Machine-learning estimates.

Within ML-r²SCAN, Sn7AlMg8As16 in I-4 is found to have an estimated energy gap of 0.0 eV.

ordered BaIn0.5Ga3.5 in P-4m2 was studied in ML-r²SCAN, where its estimated energy gap equals 0.0 eV.

SnZnCu6 in P-6m2 was studied in ML-r²SCAN, where its estimated energy gap equals 0.0 eV.

Within ML-r²SCAN, NdS2 in P4/nmm (remark: 4f levels left out) is found to have an estimated energy gap of 0.0 eV.